Machine-learning estimates, not calculations

Calculations on the N interstitial in the first coordination shell of one Sn atom in place of a host Hf atom in polar orthorhombic HfO2 (space group Pca21) with ML-estimated HSE06 yield a binding energy when E_F lies at mid-gap of 0.24 eV. Calculations on a complex of Sn substituting for Ge and W replacing a Ge atom in alpha-quartz GeO2 with estimated HSE06 yield a binding energy when E_F lies at the host's own trapped hole's level of 0.09 eV. With ML-estimated HSE06, we obtain for B on the La sublattice adjacent to the C_La substitutional defect in hexagonal La2O3 a defect-pair binding energy for B_La(+1) + C_La(+1) → B_La–C_La(+2) of 0.93 eV. With ML-estimated HSE06, we obtain for I substituting for N adjacent to a vacancy on the Al sublattice in wurtzite AlN a binding energy with pair and constituents neutral of 9.33 eV. With ML-estimated HSE, we obtain for substitutional phosphorus adjacent to vanadium at an interstitial site in diamond cubic Si (space group Fd3̄m, cubic) an association energy for (P_Si-vanadiumᵢ)²⁺ from P_Si⁺ + vanadiumᵢ⁺ (energy cost of separating the pair) of -0.3 eV. With ML-HSE06, we obtain for a nearest-neighbor pair of Sr in place of one In atom and a K atom occupying an In site in zinc-blende InP a complex binding energy for total charge -2 of -0.11 eV. Calculations on a single Ca atom replacing Zn adjacent to interstitial C in wurtzite ZnO (space group P63mc) with estimated HSE06 yield a pair binding energy at total charge 0 of 0.23 eV. With surrogate HSE06, we obtain for the C_i-Cl_i complex in diamond-cubic Ge (space group Fd-3m) a binding energy of the neutral pair of 1.58 eV. Calculations on a Zr_Ga substitution paired with interstitial Mn in hexagonal GaN with estimated HSE06 yield a binding energy associated with Zr_Ga(+1) + Mn_i(+2) → Zr_Ga–Mn_i(+3) of -0.84 eV. Calculations on substitutional Ta on the Zr sublattice paired with interstitial H in HfZrO4 (space group Pc) (an ordered alloy) with ML-HSE06 yield a stabilization energy of the pair in Ta_Zr(+1) + H_i(-1) → Ta_Zr–H_i(0) of 0.35 eV. With estimated HSE06, we obtain for the Y_Al-C_i pair in θ-Al2O3 a Fermi-level-dependent binding energy at the conduction band's bottom of 0.82 eV. With estimated HSE06, we obtain for an O_C substitution beside Cl substituting for C in 4H-SiC a stabilization energy of the pair in Cl_C(0) + O_C(0) → Cl_C–O_C(0) of 1.25 eV.